Surrogate-model predictions

{"compound": "monoclinic HfO2", "space_group": "P21/c", "system": "B_Hf-Cu_i complex", "method": "ML-estimated HSE06", "binding energy (positive if they attract) (B_Hf(+1) + Cu_i(+2) → B_Hf–Cu_i(+3)) [eV]": 1.57}